Surrogate-model predictions

1. 2H-MoS2 (P63/mmc), Sr–Nb defect pair (Sr_Mo–Nb_Mo): ML-HSE06 association energy for neutral defects (energy released on pairing) 0.46 eV
2. 3C-SiC (F-43m), Be–Al defect pair (Be_i–Al_Si): estimated HSE06 association energy for (Al_Si-Be_i)^+1 from Al_Si^-1 + Be_i^+2 (energy released on pairing) 1.61 eV
3. bixbyite Sc2O3, F–Co defect pair (F_i–Co_i): estimated HSE06 association energy for (Co_i-F_i)^-1 from Co_i^0 + F_i^-1 (energy released on pairing) 0.31 eV
4. 3C-GaP, Zn–Hf defect pair (Zn_Ga–Hf_Ga): ML-predicted HSE06 association energy for EF at the CBM (energy released on pairing) 0.39 eV
5. α-GaN, Cu–Li defect pair (Cu_i–Li_Ga): ML-HSE06 association energy for (Li_Ga-Cu_i)^+1 from Li_Ga^-1 + Cu_i^+2 (energy released on pairing) 2.89 eV
6. MgO (Fm-3m), Na on Mg's site next to Te on O's site: ML-estimated HSE06 association energy for EF at midgap (energy released on pairing) 0.19 eV
7. BN (F-43m), Ca on B's site next to S on N's site: ML-estimated HSE06 association energy for (Ca_B-S_N)^+2 from Ca_B^+1 + S_N^+1 (energy released on pairing) 0.19 eV
8. bixbyite Y2O3, Zr–Ga defect pair (Zr_Y–Ga_Y): surrogate HSE06 association energy for neutral defects (energy released on pairing) 0.48 eV
9. InGaZnO4 (P2/m), B on Zn's site next to interstitial F, an ordered alloy: ML-estimated HSE06 association energy for neutral defects (energy released on pairing) 2.91 eV
10. C (Fd-3m), Al on C's site next to Cl on C's site: ML-HSE06 association energy for (Al_C-Cl_C)^0 from Al_C^-1 + Cl_C^+1 (energy released on pairing) 2.42 eV
11. theta-Al2O3, Se–Li defect pair (Se_O–Li_Al): surrogate HSE06 association energy for (Li_Al-Se_O)^+4 from Li_Al^+1 + Se_O^+3 (energy released on pairing) 5.4 eV
12. wurtzite AlN (P63mc), Sr on Al's site next to Zr on Al's site: ML-HSE06 association energy for neutral defects (energy released on pairing) 4.05 eV
13. β-Si3N4 (P63/m), Na on Si's site next to Si on N's site: ML-estimated HSE06 association energy for (Na_Si-Si_N)^+1 from Na_Si^0 + Si_N^+1 (energy released on pairing) 6.06 eV
14. β-Ga2O3, Fe–Al defect pair (Fe_Ga–Al_Ga): surrogate HSE06 association energy for Fermi level at the host's own trapped hole's level (energy released on pairing) 0.03 eV
15. Si2N2O (Cmc21), Te–Al defect pair (Te_O–Al_Si): surrogate HSE06 association energy for (Al_Si-Te_O)^-1 from Al_Si^-1 + Te_O^0 (energy released on pairing) 0.2 eV
16. alpha-quartz SiO2 (P3221), interstitial Cu next to interstitial K: ML-predicted HSE06 association energy for neutral defects (energy released on pairing) 4.17 eV
17. monoclinic HfO2 (P21/c), N–Cr defect pair (N_i–Cr_i): estimated HSE06 association energy for EF at midgap (energy released on pairing) 1.59 eV
18. rutile GeO2 (P42/mnm), P on O's site next to interstitial vanadium (V, which isn't a vacancy): surrogate HSE06 association energy for (P_O-vanadium_i)^+8 from P_O^+5 + vanadium_i^+3 (energy released on pairing) -2.73 eV
19. diamond cubic Si, O–Cu defect pair (O_i–Cu_i): surrogate HSE06 association energy for (Cu_i-O_i)^0 from Cu_i^0 + O_i^0 (energy released on pairing) 0.24 eV
20. wurtzite ZnO, C–As defect pair (C_O–As_O): surrogate HSE06 association energy for (As_O-C_O)^-1 from As_O^-1 + C_O^0 (energy released on pairing) 0.92 eV
21. HfSiO4 (I41/amd), P on O's site next to S on O's site: ML-estimated HSE06 association energy for (P_O-S_O)^+7 from P_O^+5 + S_O^+2 (energy released on pairing) -0.7 eV
22. diamond-cubic Ge, Cu–Sn defect pair (Cu_i–Sn_Ge): surrogate HSE06 association energy for neutral defects (energy released on pairing) 0 eV
23. α-SnO (P4/nmm), Si–Lu defect pair (Si_Sn–Lu_Sn): estimated HSE06 association energy for neutral defects (energy released on pairing) 0.22 eV
24. monoclinic ZrO2 (P21/c), Si–Ba defect pair (Si_Zr–Ba_Zr): ML-predicted HSE06 association energy for (Ba_Zr-Si_Zr)^-2 from Ba_Zr^-2 + Si_Zr^0 (energy released on pairing) 1.19 eV